Rough figures, taken from calculations and perturbed at random

approximate HSE gives a nitrogen–silver defect pair (N_O–Ag_Zn) in ZnO (remark: at or just beyond a band edge in HSE06) a (-/2-) double acceptor level above the valence band of 2.31 eV.